# Approximate values from a learned model (not simulated directly)

| Crystal | Symmetry | Case | Functional | Remark | Result |
|---|---|---|---|---|---|
| tantalum diboride deposited on aluminum arsenide (001) | - | - | ML-r²SCAN | - | interfacial energy 1.4 J/m^2 |
| Ca6Si9NiPd2 | P4/m, tetragonal | - | ML-r²SCAN | - | estimated energy gap 0.0 eV |
| K2NaLiHfO4 | P-1 | temperature: 300 | ML-r²SCAN | - | isotopically pure average lattice thermal conductivity at 300 K (r2SCAN, BTE) 1.3 W/mK |
| amorphous W46B42Co12 | - | - | ML-r²SCAN | a learned potential made the glass | per-atom formation energy 0.0 eV/atom |
| monolayer WSSe (Se side down) on Zn(10-10) | - | - | ML-r2SCAN+rVV10 with HSE06 band edges | this method failed a lab check | n-type SBH 1.0 eV |
| V3AsH | Cmcm, orthorhombic | pair of H_As and As_H antisite defects, charge: 0 | ML-r²SCAN | - | formation energy of a close antisite pair 2.0 eV |
| C12H8CuIN2 | P-1, triclinic | N vacancy defect | ML-HSE | further charges may be stable | trap level E_t − E_v (0/1-) 1.5 eV |
| CdLiAs(111) slab | P4/nmm, tetragonal | - | ML-r²SCAN | - | E_vac − E_VBM 3.9 eV |
| BaGe4O9 | P321, trigonal | Sb substitutional on Ge | ML-r2SCAN with HSE06 band edges | further charges may be stable | trap level E_t − E_v (0/1-) 4.1 eV |
| TaNa3Se4(110) slab | I-43m, cubic | from the bulk band edges | ML-HSE | - | E_vac − E_VBM 4.7 eV |
| Si6C | R-3m, rhombohedral | - | ML-r²SCAN | - | Drude plasma energy ħΩ_p 1.6 eV |
| R-3c alumina (0001)/F-43m mercury sulfide (111)A junction, coincidence cell 2 | - | - | ML-r2SCAN+rVV10 | this method failed a lab check | work of separation W_sep 0.8 J/m^2 |
| COAsF6 | R3, rhombohedral | - | ML-r2SCAN+rVV10 | - | modulus of rigidity (G) 6 GPa |
| Cu2PbS2 | I4_1/amd, tetragonal | - | ML-r²SCAN | - | modulus of rigidity (G) 14 GPa |
| crystalline Hf3Nb–a-SiO2 interface | - | - | ML-r²SCAN | a learned potential made the glass; this method failed a lab check | effective work function 3.7 eV |
| PtGa2 deposited on InGaP2 (110) | - | - | ML-r²SCAN | - | interfacial energy 0.8 J/m^2 |
| CaAlTiP3O12 | R3c, rhombohedral | - | ML-r²SCAN | - | estimated energy gap 3.1 eV |
| PaBaRbS4 | I4mm, tetragonal | S-on-Rb antisite, growth conditions most conducive to defect formation | ML-r2SCAN+rVV10 with HSE06 band edges | further charges may be stable | E_form (E_F at midgap) 1.1 eV |
| MoCaO4 | I4_1/a, tetragonal | - | ML-HSE | - | static relative permittivity 11 |
| CaTe2O6 | P-31m | neutral O vacancy, O-rich | ML-HSE | - | E_f 1.9 eV |
| TcNi2La | R-3m, rhombohedral | - | ML-r²SCAN | - | electrical resistivity at 300 K 65 μΩ-cm |
| YGa deposited on AlGaAs2 (110) | - | - | ML-r2SCAN with HSE06 band edges | this method failed a lab check | n-type SBH 0.7 eV |
| Mg2In2Te5 | P21 | - | ML-r²SCAN | - | r2SCAN electronic dielectric constant 6.7 |
| CuLa(100) slab | Pm-3m, cubic | - | ML-r²SCAN | - | E_vac − E_F 3.7 eV |
| Au3Os12Hf16C | Im-3m, cubic | - | ML-r²SCAN | - | estimated energy gap 0.0 eV |
| amorphous Ge15Si30Te55 | - | - | ML-r2SCAN+rVV10 | a learned potential made the glass | per-atom formation energy 0.1 eV/atom |
| VMo–a-HfO2 interface | - | - | ML-r²SCAN | a learned potential made the glass; this method failed a lab check | effective work function 3.8 eV |
| vanadium disilicide deposited on β-Ga2O3 (001) | - | - | ML-r2SCAN with HSE06 band edges | this method failed a lab check | n-type SBH 0.3 eV |
| vanadium nitride (100)/1L-PtS2 | - | - | ML-r2SCAN+rVV10 | - | energy per unit area to separate the interface into unrelaxed slabs 0.9 J/m^2 |
| MgBiNiTaO6 | P1 | - | ML-HSE | - | estimated energy gap 4.3 eV |
| Bi7As6IrSe18 | P1 | - | ML-r²SCAN | - | r2SCAN electronic dielectric constant 15 |
| Mo8Hg3S16(10-10) slab | P6_3mc, hexagonal | - | ML-r2SCAN+rVV10 | - | E_vac − E_VBM 5.0 eV |